These calculated values have been blurred a little, so none is exact.

Here the association energy (neutral defects, energy cost of separating the pair) for V_Ga–O_N in gallium(III) nitride is given by approximate DFT-HSE06 as 3.54 eV.
According to approximate DFT-HSE06, the association energy (neutral defects, energy cost of separating the pair) for V_Y–Ge_Y in cubic yttria (remark: the host may rearrange around Ge_Y–v_Y(0)) equals 3.5 eV.
Modelling V_As–Zn_Ga in CuAu-I ordered As2GaIn (No. 115, an ordered alloy) with approximate DFT-HSE06, one finds that the association energy (neutral defects, energy cost of separating the pair) is 1.6 eV.
For a system consisting of P_Ge–Al_Ge in alpha-quartz germania, the approximate DFT-HSE06 association energy (neutral defects, energy cost of separating the pair) is about 4.9 eV.
For C on Al's site next to C on O's site in α-Al2O3 (R-3c) (remark: a level of C_Al–C_O may be missing), the approximate DFT-HSE06 association energy (neutral defects, energy cost of separating the pair) is 5.09 eV.
Applied to H_i–B_Si in alpha-quartz silicon dioxide, approximate DFT-HSE06 gives the association energy (neutral defects, energy cost of separating the pair) as 6.3 eV.
For Y_Hf–N_O in monoclinic HZO (No. 7, an ordered alloy), the association energy (neutral defects, energy cost of separating the pair) at the approximate DFT-HSE06 level of theory is 1.44 eV.
When V_W–Mo_W in 2H-tungsten disulphide (No. 194) is treated with approximate DFT-HSE06, the association energy (neutral defects, energy cost of separating the pair) is about -0.3 eV.
For La on Hf's site next to Sc on Hf's site in monoclinic HfO2 (P21/c) (remark: the host may rearrange around La_Hf–Sc_Hf(0)), the association energy (neutral defects, energy cost of separating the pair) expected from approximate DFT-HSE06 is 0.81 eV.
For N_O–Cl_O in baddeleyite (zirconium dioxide), the association energy (neutral defects, energy cost of separating the pair) expected from approximate DFT-HSE06 is 3.74 eV.
